Estimates, from a fitted model

For each compound: ML-estimated band-gap energy [eV]; ML-estimated Debye temperature Θ_D [K]
NaAuS2 = 1.59 176
Ba0.3Ca1.7SiO4 = 6.76 532
Pb2Hf4O9F2 (No. 12) = 3.92 339
Pbam NdIn2O5 = 3.33 407
Cs0.05K0.95Ag3S2 = 1.29 184
Sb2Te0.4Se2.6 = 0.63 186
NaTiGaSe2S2 = 1.60 212
R-3c CoPO3 = 3.92 503
CsErZnS3 = 3.33 221
La2Mo4O15 = 3.70 304
NaPSe2 = 2.07 197
Ga1.42Sb0.58Te3 = 0.87 176
CaZn0.6Cu2.4Pt4O12 = 1.18 379
YSBr (No. 129) = 3.82 210
BaIn2MoO6 = 1.63 390
TlPS4 = 2.47 172
In0.25Ga0.75BiTeO6 = 3.41 382
Hg2C2S2.97O0.03I4 (No. 14) = 2.25 108
Bi1.84As0.16Se3 = 0.57 172
SnBi3.6Sb0.4Te7 = 0.19 153
Ge0.8Pb0.2O2 = 3.18 560
Zn0.01Hg0.99GaSbSe = 0.37 198
Na2Si2Se5 = 2.93 184
Fe1.92Co0.08O3 = 2.11 575
Ba2Hf7O16 (No. 148) = 5.37 435
CsBiO2 = 2.90 149
Al0.7Fe0.3N = 2.21 714
Ag2GeSe4Zn = 1.61 197
MgAlSnN3 = 3.14 582
AgSbS1Se1 = 1.39 173
LiCoVO4 = 2.14 520
Fd-3m HgCr1.97In0.03Se4 = 0.72 198